Estimates, from a fitted model

ML-estimated second-order elastic constant C12 [GPa]
calcium cadmium gallium arsenide Ca<sub>2</sub>CdGaAs<sub>3</sub> 31.7
CdCl<sub>2</sub>Ga<sub>6</sub>I<sub>24</sub>Pd<sub>3</sub> 6.5
cadmium hydride CdH<sub>2</sub> 24.7
CrH<sub>3</sub> (chromium trihydride) [R-3c] 25.7
Fe<sub>0.83</sub>Mn<sub>0.17</sub> intermetallic 112
Ce0.52Sm0.48O1.9 104
strontium bismuth bromide Sr<sub>3</sub>Bi<sub>2</sub>Br<sub>12</sub> 12.7
Al<sub>4.97</sub>Fe<sub>0.03</sub>HO<sub>8</sub> 142
Sb<sub>4.85</sub>Te<sub>2.15</sub>Mo<sub>3</sub> [Im-3m] 72
Nb0.5Cr2.5 154
K<sub>2</sub>H<sub>3</sub>I<sub>2</sub>Br<sub>3</sub> 10.5